A fitted model's guesses (not calculations).

Q: What does ML-r²SCAN+rVV10 give for Rh(111) on Y2SiO5(001) (X2 oxyorthosilicate structure) (remark: this method failed a lab check)?
A: The work of separation is 1.18 J/m².

Task: estimate the ML-r²SCAN+rVV10 result for Rh(001)/TaN(10−10) (tungsten carbide structure) (remark: this method failed a lab check).
Answer: work of separation 3.29 J/m²

Task: estimate the ML-r²SCAN+rVV10 result for Ni(001)/TiSi2(111) (C49 structure) (remark: this method failed a lab check).
Answer: work of separation 4.26 J/m²

Task: estimate the ML-r²SCAN+rVV10 result for AgMg(110)/TaC(001) (rock salt structure) (remark: this method failed a lab check).
Answer: work of separation 1.65 J/m²

Task: estimate the ML-r²SCAN+rVV10 result for Cd(0001) on ZrO2(210) (polar orthorhombic hafnia structure) (remark: this method failed a lab check).
Answer: work of separation 0.70 J/m²

Task: estimate the ML-r²SCAN+rVV10 result for Ir(111)/ZrN(110) (rock salt structure) (remark: this method failed a lab check).
Answer: work of separation 4.14 J/m²

Task: estimate the ML-r²SCAN+rVV10 result for Ag(111)/Li3PO4(110) (lithiophosphate structure) (remark: this method failed a lab check).
Answer: work of separation 0.44 J/m²

Q: What does ML-r²SCAN+rVV10 give for In(101) on SnO2(110) (rutile structure) (remark: this method failed a lab check)?
A: The work of separation is 1.33 J/m².

Q: What does ML-r²SCAN+rVV10 give for Sb(0001)/CaZrO3(001) (orthorhombic perovskite structure) (remark: this method failed a lab check)?
A: The work of separation is 0.37 J/m².

Task: estimate the ML-r²SCAN+rVV10 result for Sc(0001)/HfGeO4(001) (scheelite structure) (remark: this method failed a lab check).
Answer: work of separation 3.67 J/m²

Q: What does ML-r²SCAN+rVV10 give for W(110)/WSi2(110) (molybdenum disilicide structure) (remark: this method failed a lab check)?
A: The work of separation is 5.28 J/m².

Task: estimate the ML-r²SCAN+rVV10 result for Ga(010) on O-ended PdCoO2(0001) (delafossite structure) (remark: this method failed a lab check).
Answer: work of separation 2.74 J/m²